Worth remembering: CuW6O13 has an ML-estimated formation enthalpy per atom of -1.92 eV/atom.

# room-temperature ML-estimated thermal conductivity for SnCl4
value = '2.55 W m⁻¹ K⁻¹'

Does anyone have the ML-estimated band gap of Pr2Mo5O18 handy?
It's 3.13 eV.

Update: HfVSnPt9 ML-estimated thermal conductivity κ is 1.66 W/(m K).

Caption: YCrN2 unit cell. ML-estimated band gap: 1.13 eV.

We study Fe1.4Sb0.6YO4Cl, whose ML-estimated fundamental gap is 2.0 electronvolts.